Approximate values: calculated results with some random noise added.

Property: valence band offset E_v(InAs) − E_v(Ag2BaS2); system: trigonal Ag2BaS2 (0001) covered by cubic InAs (111)A; approximate r²SCAN+rVV10 with HSE06 band edges value: about 0.91 eV.
[approximate r²SCAN+rVV10 with HSE06 band edges] The valence band offset E_v(TlAgTe) − E_v(MgSc2S4) for Pnma TlAgTe(100) on Fd-3m MgSc2S4(100) is about 1.9 eV.
Note on tetragonal BaHfN2 (001) covered by orthorhombic InI (010): valence band offset E_v(InI) − E_v(BaHfN2) with approximate r²SCAN+rVV10 with HSE06 band edges is -0.01 eV.
Our approximate r²SCAN+rVV10 with HSE06 band edges estimate of the valence band offset E_v(SrHfO3) − E_v(PbBrF) for tetragonal PbBrF (001) covered by orthorhombic SrHfO3 (010) is 1.1 eV.
Property: valence band offset E_v(Ga2O3) − E_v(Ca3SnO); system: R-3c Ga2O3(10-11) on Pm-3m Ca3SnO(100); approximate r²SCAN+rVV10 with HSE06 band edges value: about -4.41 eV.
For trigonal SrMg2N2 (0001) covered by orthorhombic Ag3PS4 (010), approximate r²SCAN+rVV10 with HSE06 band edges gives the valence band offset E_v(Ag3PS4) − E_v(SrMg2N2) as about -0.5 eV.
Evaluating the valence band offset E_v(Nd2O2Te) − E_v(Sm2O2S) for I4/mmm Nd2O2Te(102) on P-3m1 Sm2O2S(01-11) (remark: 4f levels left out) with approximate r²SCAN+rVV10 with HSE06 band edges gives about 1.58 eV.
With approximate r²SCAN+rVV10 with HSE06 band edges, the valence band offset E_v(Ta2O5) − E_v(Na3Sb) for hexagonal Na3Sb (10-10) covered by monoclinic Ta2O5 (100) is -4.4 eV.
The valence band offset E_v(Al2O3) − E_v(PbTe) that approximate r²SCAN+rVV10 with HSE06 band edges assigns to R-3c Al2O3(0001) on Fm-3m PbTe(111) is -1.9 eV.
As for tetragonal AgInSe2 (101) covered by cubic AlSb (110), the valence band offset E_v(AlSb) − E_v(AgInSe2) with approximate r²SCAN+rVV10 with HSE06 band edges comes out at 0.52 eV.
